Estimates, from a fitted model

Columns: ML-estimated band gap [eV]; ML-estimated volume per atom [Å³]; ML-estimated static dielectric constant; ML-estimated bulk modulus [GPa]
Cs6CuMo2Se10 is 1.60, 35.8, 8.0, 15.5
NaSc5Fe2Te10 is 0.45, 27.6, 20.1, 41.8
BaBrO is 3.63, 26.6, 9.2, 33.3
Al0.99Ga0.01Sb0.99P0.01 is 1.59, 28.9, 12.0, 57
Fe4Sr6B14O33 is 2.74, 10.85, 8.9, 91
RbCdAsRuSe5 is 1.28, 27.6, 12.5, 22.8
PtCa2Rb2S4 is 2.07, 26.4, 9.4, 36.5
F1.9Cl0.1 is 5.12, 14.63, 3.23, 6.5